Surrogate-model predictions

Q: What does surrogate HSE06 give for lithium on the silicon site next to a missing oxygen atom in Si2N2O [Cmc21]?
A: The binding energy evaluated at the conduction band's bottom is -0.2 eV.

Q: What does estimated HSE06 give for a nearest-neighbor pair of P at a Si site and a K atom occupying a Si site in beta-Si3N4 [P63/m] (remark: shallow levels aren't counted)?
A: The ε(+2/+1) measured down from the conduction band edge is 5.45 eV.

Task: estimate the surrogate HSE06 result for substitutional Cu on the Ga sublattice next to a Ge atom occupying a Ga site in β-Ga2O3.
Answer: binding energy with the Fermi level at mid-gap 0.54 eV

Q: What does ML-HSE06 give for S on C's site next to Ti on C's site in diamond (remark: shallow levels aren't counted)?
A: The location of ε(+1/0) above the valence band edge is 3.47 eV.

Task: estimate the surrogate HSE06 result for a vacancy of As next to interstitial Ni in cubic BAs.
Answer: binding energy at E_F = mid-gap 1.51 eV

Task: estimate the ML-predicted HSE06 result for a complex of a Mn interstitial and interstitial Na in monoclinic ZrO2.
Answer: binding energy (positive if they attract) (Mn_i(+2) + Na_i(+1) → Mn_i–Na_i(+3)) -0.22 eV

Q: What does ML-predicted r2SCAN give for Se migration by the vacancy mechanism in ZnS [F-43m] (zinc-blende, on S's site, paired with a vacancy of S, charge 0)?
A: The migration barrier is 2.71 eV.

Q: What does ML-estimated HSE06 give for a S_Ge substitution beside Ag substituting for Ge in germanium?
A: The binding energy for E_F pinned at the conduction band's bottom is 1.47 eV.

Q: What does ML-estimated HSE06 give for C substituting for Te beside substitutional C on the Cd sublattice in zinc-blende CdTe?
A: The binding energy, neutral complex from neutral partners is 2.62 eV.

Q: What does ML-predicted HSE06 give for the nearest-neighbour pair of an interstitial Cu atom and F on the O sublattice in alpha-Al2O3 [R-3c] (remark: shallow levels aren't counted)?
A: The depth of the +2/0 level below the CBM is 1.88 eV.

Task: estimate the estimated HSE06 result for the Ga_As-C_i pair in zinc-blende GaAs [F-43m] (remark: shallow levels aren't counted).
Answer: transition level above valence band (+1/0) 0.13 eV

Q: What does ML-estimated r2SCAN give for substitutional In on the Au sublattice diffusing with a Au vacancy in Au [Fm-3m] (fcc)?
A: The migration barrier is 0.79 eV.

Task: estimate the surrogate HSE06 result for a complex of Be substituting for Hf and Sn on the Hf site in monoclinic HfO2 [P21/c] (remark: shallow levels aren't counted).
Answer: location of ε(+2/+1) above the valence band edge 0.24 eV

Q: What does estimated HSE06 give for the In_Sn-Si_Sn pair in romarchite (SnO) (remark: shallow levels aren't counted)?
A: The (0/-1) level measured from the valence band maximum is 0.07 eV.

Task: estimate the ML-HSE06 result for the Mg-on-Al substitution and an interstitial Fe atom on neighbouring sites in wurtzite AlN [P63mc].
Answer: neutral binding energy 3.68 eV

Task: estimate the ML-estimated HSE06 result for a nearest-neighbor pair of Si on the Ti site and P on the O site in rutile TiO2.
Answer: binding energy (attraction positive) for P_O(+7) + Si_Ti(0) → P_O–Si_Ti(+7) 1.08 eV

Task: estimate the ML-predicted HSE06 result for Se replacing a C atom beside a Cd atom occupying a C site in 4H-SiC [P63mc].
Answer: complex binding energy, Cd_C(-1) + Se_C(+2) → Cd_C–Se_C(+1) 1.03 eV

Task: estimate the surrogate HSE06 result for interstitial Mn next to interstitial N in zinc-blende SiGe [F-43m] (an ordered alloy) (remark: shallow levels aren't counted).
Answer: +1/0 level below the conduction band minimum 0.61 eV

Task: estimate the ML-estimated HSE06 result for C_int in charge state -1 in Si [Fd-3m] (diamond-cubic).
Answer: migration energy 0.57 eV

Q: What does surrogate HSE06 give for C substituting for N immediately neighbouring substitutional Se on the N site in wurtzite GaN [P63mc]?
A: The charge-neutral pair binding energy is 2.91 eV.

Task: estimate the ML-predicted HSE06 result for a nearest-neighbor pair of Zn substituting for Zr and Hf in place of one Zr atom in zircon-type ZrSiO4.
Answer: binding energy of the pair in charge state -2 0.1 eV

Q: What does ML-HSE06 give for a complex of Re on the Sc site and a N atom at an interstitial site in cubic Sc2O3?
A: The binding energy with pair and constituents neutral is 2.82 eV.

Q: What does ML-HSE06 give for the Fe_Zr-W_Zr complex in HfZrO4 [Pc] (an ordered alloy) (remark: shallow levels aren't counted)?
A: The position of the +1/0 level above the VBM is 2.94 eV.

Task: estimate the ML-r2SCAN result for interstitially diffusing P [+5] in Y2O3 (bixbyite).
Answer: migration barrier 2.7 eV